Machine-learning estimates, not calculations

| Compound | Functional | Remark | Ideal work of separation [J/m²] |
|---|---|---|---|
| Pm-3m YbHg(110) on R-3m Ba2PCl(01-12) | estimated r2SCAN+rVV10 | this method failed a lab check: work of separation | 0.9 |
| trigonal MgAl₂C₂ (0001)/orthorhombic SrZnO₂ (100) interface | estimated r2SCAN+rVV10 | - | 1.3 |
| orthorhombic YGe₃ (021)/cubic Cr (110) interface | estimated r2SCAN+rVV10 | - | 2.8 |
| tetragonal NbPd₃ (101)/cubic LaMg₃ (111) interface | estimated r2SCAN+rVV10 | - | 3.5 |
| rhombohedral Ba₂NF (101̄4)/tetragonal Th₂N₂Te (102) interface | estimated r2SCAN+rVV10 | - | 1.2 |
| cubic HfC (100)/cubic SrF₂ (110) interface | estimated r2SCAN+rVV10 | this method failed a lab check: work of separation | 0.7 |
| Immm K2PtS2(011) on R-3m CuRhO2(11-20) | estimated r2SCAN+rVV10 | - | 1.1 |
| hexagonal Pd₂Ge (101̄0)/trigonal SrMg₂Bi₂ (101̄1) interface | estimated r2SCAN+rVV10 | this method failed a lab check: work of separation | 1.4 |
| hexagonal Zr₃Al₃C₅ (0001)/trigonal CuScS₂ (112̄0) interface | estimated r2SCAN+rVV10 | this method failed a lab check: work of separation | 1.8 |
| cubic TmMg (100)/rhombohedral Bi₂Te₂Se (0001) interface | estimated r2SCAN+rVV10 | this method failed a lab check: work of separation | 2.2 |
| Fm-3m HfC(100) on I-42d CuInSe2(110) | estimated r2SCAN+rVV10 | this method failed a lab check: work of separation | 0.8 |
| tetragonal V₃B₂ (110)/cubic Ti₃AlN (100) interface | estimated r2SCAN+rVV10 | - | 4.2 |